A fitted model's guesses for materials that may not exist (not simulated directly)

ML-r2SCAN meta-GGA predicts that Ta3NbN2 (space group C2/m) has an intrinsic resistivity at 300 K of 39 μΩ cm.
ML-r2SCAN meta-GGA gives orthorhombic Y2Au5Ga3 (space group Cmc21, orthorhombic) an intrinsic resistivity at 300 K of 60 μΩ cm.
ML-DFT (PBEsol) gives trigonal Ni3Hf7S14 (space group P-3, trigonal) an intrinsic resistivity at 300 K of 99 μΩ cm.
ML-r2SCAN meta-GGA gives monoclinic YHf7Fe4 (space group Cm, monoclinic) an intrinsic resistivity at 300 K of 112 μΩ cm.
ML-DFT (PBEsol) gives tetragonal YMo4N5 (space group P42/mmc, tetragonal) an intrinsic resistivity at 300 K of 51 μΩ cm.
ML-r2SCAN meta-GGA predicts that ZrCo2RuB (space group Pm-3m) has an intrinsic resistivity at 300 K of 27 μΩ cm.
ML-r2SCAN meta-GGA predicts that hexagonal DyAuRu (space group P-62m, hexagonal) has an intrinsic resistivity at 300 K of 56 μΩ cm.
ML-r2SCAN meta-GGA predicts that cubic DySr3 (space group Fm-3m, cubic) has an intrinsic resistivity at 300 K of 45 μΩ cm.
ML-DFT (PBEsol) gives Sc4Si7 (space group Fmm2) an intrinsic resistivity at 300 K of 33 μΩ cm.
ML-r2SCAN meta-GGA gives orthorhombic TbNiAl2 (space group Cmcm, orthorhombic) an intrinsic resistivity at 300 K of 22 μΩ cm.
ML-r2SCAN meta-GGA predicts that triclinic Mn3ZnIn (space group P-1, triclinic) has an intrinsic resistivity at 300 K of 77 μΩ cm.
ML-DFT (PBEsol) predicts that monoclinic HoLiB4 (space group C2, monoclinic) has an intrinsic resistivity at 300 K of 17 μΩ cm.
ML-r2SCAN meta-GGA gives tetragonal HfPd6Sn (space group P4/mmm, tetragonal) an intrinsic resistivity at 300 K of 17 μΩ cm.
ML-r2SCAN meta-GGA predicts that HfAg2Ge2 (space group P-6) has an intrinsic resistivity at 300 K of 44 μΩ cm.
ML-DFT (PBEsol) gives orthorhombic In2Ir5B4 (space group Pbam, orthorhombic) an intrinsic resistivity at 300 K of 51 μΩ cm.
ML-r2SCAN meta-GGA predicts that hexagonal MoNiAs2 (space group P63/mmc, hexagonal) has an intrinsic resistivity at 300 K of 31 μΩ cm.